Surrogate-model predictions

Task: estimate the ML-estimated HSE result for the vacancy–Be complex (V_{O}–Be_{Hf}) in polar orthorhombic HfO2 (#29) (remark: shallow levels aren't counted).
Answer: transition level above valence band (-1/-2) 4.76 eV

Q: What does ML-predicted HSE give for the In–Ge complex (In_{Zr}–Ge_{Zr}) in m-ZrO2?
A: The binding energy (positive if they attract) (Ge_Zr(0) + In_Zr(0) → Ge_Zr–In_Zr(0)) is 0.47 eV.

Task: estimate the ML-estimated HSE result for the F–Se complex (F_{i}–Se_{As}) in GaAs.
Answer: binding energy (positive if they attract) (Fermi level at the valence band's top) 0.02 eV

Q: What does ML-estimated HSE give for diffusion of interstitial Pt in rhombohedral YOF (net charge 0)?
A: The migration barrier is 1.34 eV.

Task: estimate the surrogate HSE result for the vacancy–F complex (V_{Se}–F_{Se}) in 2H-WSe2 (#194) (remark: shallow levels aren't counted).
Answer: transition level above valence band (0/-1) 1.09 eV

Q: What does ML-estimated r²SCAN give for diffusion of interstitial Zn in 3C-SiC (net charge 0)?
A: The migration barrier is 1.52 eV.

Task: estimate the estimated HSE result for Cu on Si's site next to Mo on Si's site in HfSiO4 (I41/amd).
Answer: binding energy (positive if they attract) (Cu_Si(0) + Mo_Si(+2) → Cu_Si–Mo_Si(+2)) 0.3 eV

Task: estimate the surrogate HSE result for the Ta–As complex (Ta_{Hf}–As_{O}) in monoclinic ZrHfO4 (#7) (ordered alloy).
Answer: binding energy (positive if they attract) (As_O(+3) + Ta_Hf(+1) → As_O–Ta_Hf(+4)) -0.06 eV

Q: What does estimated HSE give for diffusion of interstitial Ta in β-Ga2O3 (doubly positive)?
A: The migration barrier is 1.2 eV.

Task: estimate the surrogate HSE result for the Be–N complex (Be_{i}–N_{O}) in α-SnO.
Answer: binding energy (positive if they attract) (Fermi level at the conduction band's bottom) 0.97 eV

Task: estimate the ML-predicted r²SCAN result for the Zr–vacancy pair moving on the N sublattice in WC-type TaN.
Answer: migration barrier 5.14 eV

Task: estimate the ML-estimated HSE result for the Mn–Al complex (Mn_{Si}–Al_{Si}) in tetragonal ZrSiO4 (#141).
Answer: binding energy (positive if they attract) (Fermi level at mid-gap) -0.13 eV

Q: What does ML-HSE give for the vacancy–Sc complex (V_{O}–Sc_{Ti}) in anatase TiO2?
A: The binding energy (positive if they attract) (between neutral defects) is 2.94 eV.

Q: What does ML-predicted HSE give for the vacancy–O complex (V_{O}–O_{Zn}) in ZnO?
A: The binding energy (positive if they attract) (O_Zn(0) + v_O(+1) → O_Zn–v_O(+1)) is 2.48 eV.

Task: estimate the ML-predicted HSE result for interstitial vanadium complexed with a Sc atom occupying a B lattice site in hexagonal BN.
Answer: binding energy (positive if they attract) (Sc_B(0) + vanadium_i(+2) → Sc_B–vanadium_i(+2)) 0.88 eV

Task: estimate the ML-predicted HSE result for the Ti–P complex (Ti_{W}–P_{W}) in tungstenite (WS2) (#194) (remark: shallow levels aren't counted).
Answer: transition level above valence band (-2/-3) 1.26 eV

Task: estimate the ML-r²SCAN result for the Zn–vacancy pair moving on the Mo sublattice in Mo.
Answer: migration barrier 1.53 eV

Task: estimate the surrogate r²SCAN result for diffusion of interstitial Au in corundum Al2O3 (triply positive).
Answer: migration barrier 2.66 eV

Task: estimate the ML-estimated HSE result for the Zr–Ga complex (Zr_{In}–Ga_{P}) in InP.
Answer: binding energy (positive if they attract) (Ga_P(-1) + Zr_In(+1) → Ga_P–Zr_In(0)) 0.59 eV

Q: What does ML-predicted HSE give for the K–Al complex (K_{Si}–Al_{Si}) in Si (remark: shallow levels aren't counted)?
A: The transition level above valence band (-1/-2) is 1.09 eV.

Task: estimate the estimated HSE result for diffusion of interstitial Mo in rhombohedral AlLaO3 (net charge +6).
Answer: migration barrier 3.29 eV

Task: estimate the estimated HSE result for a vacancy of N next to interstitial Li in beta-Si3N4 (P63/m) (remark: shallow levels aren't counted).
Answer: transition level above valence band (+2/0) 1.82 eV

Q: What does surrogate HSE give for the F–Co complex (F_{i}–Co_{i}) in GaP (remark: shallow levels aren't counted)?
A: The transition level above valence band (0/-1) is 2.19 eV.

Q: What does ML-estimated HSE give for the Li–As complex (Li_{Sc}–As_{O}) in bixbyite Sc2O3?
A: The binding energy (positive if they attract) (As_O(+3) + Li_Sc(-2) → As_O–Li_Sc(+1)) is 3.48 eV.

Task: estimate the ML-estimated HSE result for the W–Cl complex (W_{Ga}–Cl_{N}) in GaN.
Answer: binding energy (positive if they attract) (Cl_N(0) + W_Ga(+1) → Cl_N–W_Ga(+1)) 0.94 eV

Q: What does surrogate HSE give for Al on Si's site next to Ge on Si's site in Si2N2O (Cmc21) (remark: shallow levels aren't counted)?
A: The transition level above valence band (+1/0) is 0.02 eV.

Task: estimate the ML-HSE result for the vacancy–Fe complex (V_{N}–Fe_{Al}) in AlN (remark: shallow levels aren't counted).
Answer: transition level above valence band (0/-1) 4.22 eV

Q: What does ML-HSE give for interstitial vanadium complexed with a Sb atom occupying an In lattice site in monoclinic ZnGaInO4 (#10) (ordered alloy) (remark: shallow levels aren't counted)?
A: The transition level above valence band (+2/+1) is 2.73 eV.

Q: What does ML-predicted HSE give for the Zn–Se complex (Zn_{Y}–Se_{O}) in C-type Y2O3?
A: The binding energy (positive if they attract) (Se_O(0) + Zn_Y(-1) → Se_O–Zn_Y(-1)) is 1.25 eV.

Q: What does ML-HSE give for the Na–Cl complex (Na_{i}–Cl_{O}) in tetragonal GeO2?
A: The binding energy (positive if they attract) (Fermi level at the conduction band's bottom) is -0.23 eV.

Task: estimate the ML-HSE result for the Zn–Mo complex (Zn_{Sn}–Mo_{Sn}) in rutile SnO2.
Answer: binding energy (positive if they attract) (Mo_Sn(+2) + Zn_Sn(0) → Mo_Sn–Zn_Sn(+2)) 0.63 eV

Task: estimate the ML-HSE result for Al on Mo's site next to interstitial N in 2H-MoS2 (P63/mmc) (remark: shallow levels aren't counted).
Answer: transition level above valence band (-1/-2) 0.78 eV